# Predictions of a model fitted to DFT (not calculations)

At the ML-DFT (r2SCAN) level, monoclinic In2LaS8Y in C2/c (for T = 300 K) shows an isochoric heat capacity of 1.58 MJ/(m³ K).